Surrogate-model predictions

{"compound": "α-Al2O3", "space_group": "R-3c", "system": "nearest-neighbor pair of a sodium atom at an interstitial site and interstitial nitrogen", "method": "ML-predicted HSE06", "binding energy (positive if they attract) (Fermi level at mid-gap) [eV]": 0.95}
{"compound": "monoclinic ZrO2", "system": "first-neighbour pair formed by the Cu-on-Zr substitution and Sc on the Zr sublattice", "method": "ML-predicted HSE06", "binding energy when E_F lies at mid-gap [eV]": -0.14}
{"compound": "monoclinic HfO2", "system": "W on Hf's site next to interstitial C", "method": "estimated HSE06", "fixed-charge binding energy for W_Hf(+1) + C_i(+4) → W_Hf–C_i(+5) [eV]": -0.69}
{"compound": "alpha-quartz SiO2", "space_group": "P3221", "system": "nearest-neighbour pair of As on the Si sublattice and an interstitial K atom", "method": "estimated HSE06", "binding energy (positive if they attract) (Fermi level at the conduction band's bottom) [eV]": 0.68}
{"compound": "wurtzite GaN", "system": "Mg on Ga's site next to interstitial Ni", "method": "surrogate HSE06", "binding energy of the 0 complex [eV]": 0.89}
{"compound": "3C-SiC", "system": "vacant C site with substitutional Mo on the Si site as its nearest neighbour", "method": "ML-HSE06", "binding energy in the neutral charge state [eV]": 2.83}
{"compound": "HfZrO4", "space_group": "Pc", "system": "Sb on Hf's site next to interstitial Li, an ordered alloy", "method": "estimated HSE06", "Fermi-level-dependent binding energy at mid-gap [eV]": -0.01}